Within ML-r2SCAN+rVV10, a Na2PtF6(01-12) slab in R-3, no. 148 (from the bulk band edges) is found to have an ionization potential (IP) of 7.69 eV.
a Ca6Ge2O(102) slab in P21/c, no. 14 (from the bulk band edges) was studied in ML-DFT-r2SCAN, where its ionization potential (IP) equals 2.66 eV.
Within ML-DD-RSH-CAM, V_{Sb} in Ca20Sb5As3P2O5 in I4mm, no. 107 (remark: further charges may be stable) is found to have a charge-state transition level (+/0) referenced to the VBM of 1.79 eV.
Within ML-DFT-r2SCAN, Ti2TaNb5 in I4/mmm is found to have a plasma energy ħω_p of 6.00 eV.
Within ML-DFT-HSE06, MnFeTiO4 in P4122, no. 91 is found to have a predicted energy band gap of 2.10 eV.
Within ML-HSE06+SOC, InSb/GaAs0.625P0.375 on GaAs(001) (remark: this method failed a lab check) is found to have a band offset CBM(second layer) − CBM(first layer) of 0.56 eV.
The (311) surface of Mg3Rh3Ga in Cmmm was studied in ML-DFT (LDA), where its vacuum work function equals 4.35 eV.
As on Mo's site in WMoTe4 in P42/mmc (in the growth that favours it most) was studied in ML-r2SCAN with HSE06 band edges (remark: further charges may be stable), where its formation energy (E_F = E_g/2) equals 2.10 eV.
Within ML-DFT-r2SCAN, a CaRhIr(130) slab in Imma, no. 74 is found to have a surface energy σ of 1.72 J/m².
Within ML-r2SCAN+rVV10, Mg3Pd4Sn in P4/mmm, no. 123 is found to have a shear modulus of elasticity of 36.7 GPa.
amorphous Si78B13Al9 oxide was studied in ML-r2SCAN with HSE06's shift (remark: a learned potential made the glass; this method failed a lab check), where its predicted optical band gap E_g from the Tauc plot equals 7.68 eV.
Mg12Be3RhAuS17 in I-4, no. 82 was studied in ML-DFT-HSE06, where its high-frequency dielectric constant ε_∞ equals 4.66.
a CdAu2SiTe4(213) slab in I-42m, no. 121 was studied in ML-r2SCAN+rVV10, where its vacuum work function equals 5.00 eV.
In0.8125Al0.1875As0.1875P0.8125/Al0.1875Ga0.8125As0.75Sb0.25 on InP(001) was studied in ML-HSE06+SOC (remark: this method failed a lab check), where its band offset VBM(first layer) − VBM(second layer) equals -0.64 eV.
Bi2W2MoO12 in P212121 was studied in ML-DFT-HSE06, where its high-frequency dielectric constant ε_∞ equals 3.96.
Within ML-DFT-r2SCAN, amorphous SiO2/HfO2 with an oxide layer of 75% V and 25% P (remark: a learned potential made the glass; this method failed a lab check; the HfO2 is largely crystalline) is found to have a V_th shift of -0.303 V.